Estimates from a network trained on simulations for possibly hypothetical materials.

ML-r2SCAN+U run on SrSm2W3Se9 (P31m) finished: shear modulus = 24.8 GPa
ML-r2SCAN run on Ti3Mo2C3N2 (R-3m), (21-31) surface finished: WF = 3.77 eV
ML-r2SCAN+U run on K2Cu3O4 (C2/m), (100) surface finished: VBM depth below vacuum = 1.58 eV
ML-r2SCAN run on Ca4FeSi2Hg2N8 (I4mm) (remark: without LO-TO splitting) finished: highest Γ-point phonon frequency = 969 cm⁻¹